# Properties predicted by machine learning for possibly hypothetical materials (not simulated directly)

* monoclinic LuO8RbW2 (space group C2/c, No. 15): ML-r²SCAN highest polar longitudinal optical phonon frequency 945 cm-1
* tetragonal Ga2GeMgN4 (space group I-42m, No. 121): ML-r²SCAN highest polar longitudinal optical phonon frequency 784 cm-1
* monoclinic Ba5O21Si8 (space group Cc, No. 9): ML-r²SCAN and HSE06 highest polar longitudinal optical phonon frequency 1193 cm-1
* Ti5Bi2O10 (space group Cc): ML-r²SCAN highest polar longitudinal optical phonon frequency 792 cm-1
* Sr21Y14Mg3Sb2P28 (space group Pnma): ML-r²SCAN and r²SCAN+rVV10 highest polar longitudinal optical phonon frequency 346 cm-1
* tetragonal Na4O10P2Te (space group P42/nmc, No. 137): ML-r²SCAN highest polar longitudinal optical phonon frequency 1208 cm-1
* RbAlF4 (space group P21/m): ML-r²SCAN highest polar longitudinal optical phonon frequency 736 cm-1
* tetragonal CrO6PbTa (space group P42nm, No. 102): ML-r²SCAN+U and HSE06 highest polar longitudinal optical phonon frequency 777 cm-1
* AgCd2GaS4 (space group I-42m): ML-r²SCAN and r²SCAN+rVV10 highest polar longitudinal optical phonon frequency 363 cm-1
* hexagonal In2K3O12Ta3 (space group P-62m, No. 189): ML-r²SCAN highest polar longitudinal optical phonon frequency 926 cm-1
* monoclinic Ba4Fe6Mg2O15 (space group P21/c, No. 14): ML-r²SCAN highest polar longitudinal optical phonon frequency 769 cm-1
* In3Fe4Ag3Sn5S20 (space group Imma): ML-r²SCAN and PBEsol+U highest polar longitudinal optical phonon frequency 352 cm-1
* triclinic CoO8W2Y (space group P1, No. 1): ML-r²SCAN+U and HSE06 highest polar longitudinal optical phonon frequency 912 cm-1
* monoclinic potassium indium tungstate (space group C2/c, No. 15): ML-r²SCAN highest polar longitudinal optical phonon frequency 959 cm-1
* tetragonal I4Na2Sr (space group I-42m, No. 121): ML-r²SCAN and r²SCAN+rVV10 highest polar longitudinal optical phonon frequency 175 cm-1
* Ac2O3 (space group Pnna): ML-r²SCAN highest polar longitudinal optical phonon frequency 522 cm-1